Surrogate-model predictions

1. α-Al2O3, C on O's site next to S on O's site: ML-predicted HSE06 equilibrium binding energy at mid-gap 0.96 eV
2. 4H-SiC (space group P63mc), Ga substituting for Si paired with interstitial Mn: ML-HSE06 binding energy (positive if they attract) (between neutral defects) 2.66 eV
3. h-BN, single Be interstitial paired with the P_B substitutional defect at nearest-neighbour distance: surrogate HSE06 binding energy in the neutral charge state 2.46 eV
4. quartz-type GeO2, Te atom occupying an O site beside N replacing an O atom: ML-HSE06 binding energy in the neutral charge state 0.58 eV
5. fluorite CeO2, Si_O substitution beside Mo on the Ce site: ML-estimated HSE06 binding energy (positive if they attract) (Mo_Ce(0) + Si_O(-1) → Mo_Ce–Si_O(-1)) 1.87 eV
6. SiGe, ordered as zinc blende (the real alloy is random), S occupying one Ge site paired with the Sc-on-Si substitution at nearest-neighbour distance: estimated HSE06 binding energy in the neutral charge state 2.02 eV
7. C (space group Fd-3m), one Cl atom in an interstitial position and Ba on the C sublattice side by side: estimated HSE06 binding energy of the complex formed via Ba_C(-1) + Cl_i(0) → Ba_C–Cl_i(-1) 4.14 eV
8. MgO (space group Fm-3m), Li on the Mg site beside As substituting for Mg: surrogate HSE06 energy gain upon As_Mg(-1) + Li_Mg(-1) → As_Mg–Li_Mg(-2) -0.2 eV
9. A-La2O3, F at a site normally held by O with Mo on the La sublattice as its nearest neighbour: surrogate HSE06 energy gain upon F_O(+1) + Mo_La(0) → F_O–Mo_La(+1) 0.17 eV
10. zinc-blende GaSb, Si_Ga substitutional defect with a single Zr atom replacing Ga as its nearest neighbour: ML-estimated HSE06 charge-conserving binding energy for Si_Ga(+1) + Zr_Ga(+1) → Si_Ga–Zr_Ga(+2) -0.19 eV
11. CuAu-type InGaAs2, nearest-neighbour configuration of N at an interstitial site and Be occupying one In site, an ordered alloy: estimated HSE06 neutral complex dissociation energy 1.26 eV
12. diamond-cubic Ge, Si on Ge's site next to Zn on Ge's site: ML-HSE06 pair binding energy (Si_Ge(0) + Zn_Ge(-2) → Si_Ge–Zn_Ge(-2)) -0.05 eV